Surrogate-model predictions

According to ML-r2SCAN+rVV10, Fm-3m KBr(100) on R-3c GaF3(10-14) has a work of separation (WoS) of 0.37 J/m^2. At the ML-r2SCAN+rVV10 level, F-43m ScAuSn(110) on F-43m BP(110) shows a work of separation (WoS) of 1.9 J/m^2.